V4TaMo3 (space group Pmmm) / ML-r²SCAN / lowest principal unscreened plasma frequency: 6.2 eV
tetragonal Y$_{3}$Ta$_{2}$Ag (space group P4/mmm) / ML-r²SCAN / lowest principal unscreened plasma frequency: 2.3 eV
tetragonal YRuPd$_{2}$B (space group P4/mmm) / ML-r²SCAN / lowest principal unscreened plasma frequency: 2.1 eV
YNiGa6 (space group P4/mmm) / ML-r²SCAN / lowest principal unscreened plasma frequency: 4.2 eV
tetragonal Ca$_{2}$PdZn$_{3}$Sb$_{4}$ (space group P$\bar{4}$m2) / ML-r²SCAN / lowest principal unscreened plasma frequency: 1.5 eV
orthorhombic Y$_{6}$InO$_{4}$ (space group Cmcm) / ML-r²SCAN / lowest principal unscreened plasma frequency: 1.6 eV
B15 Cu1 Nb5 Rh3 Y3 (space group Pbam, orthorhombic) / ML-r²SCAN / lowest principal unscreened plasma frequency: 1.6 eV
orthorhombic MgRhIr$_{2}$ (space group Imma) / ML-r²SCAN / lowest principal unscreened plasma frequency: 5.6 eV